Neural-network predictions for real and hypothetical materials (not calculations).

Q: What does ML-r²SCAN+rVV10 give for 1L-MoS2 in contact with CuZn(110)?
A: The unrelaxed work of adhesion is 0.66 J m-2.

Q: What does ML-r²SCAN+rVV10 give for 1L-HfS2 in contact with Ir(100)?
A: The unrelaxed work of adhesion is 2.03 J m-2.

Task: estimate the ML-r²SCAN+rVV10 result for 1L-antimonene in contact with Co(10-10).
Answer: unrelaxed work of adhesion 2.33 J m-2

Task: estimate the ML-r²SCAN+rVV10 result for 1L-PdS2 in contact with IrTe2.
Answer: unrelaxed work of adhesion 0.31 J m-2

Q: What does ML-r²SCAN+rVV10 give for monolayer ZrS2 on HfTe2?
A: The unrelaxed work of adhesion is 0.23 J m-2.

Q: What does ML-r²SCAN+rVV10 give for monolayer WSSe (S side down) on Hf(0001)?
A: The unrelaxed work of adhesion is 2.71 J m-2.

Task: estimate the ML-r²SCAN+rVV10 result for 1L-MoSSe (Se side down) in contact with PdBi2.
Answer: unrelaxed work of adhesion 0.35 J m-2

Task: estimate the ML-r²SCAN+rVV10 result for 1L-MoSSe (Se side down) in contact with As(0001).
Answer: unrelaxed work of adhesion 0.26 J m-2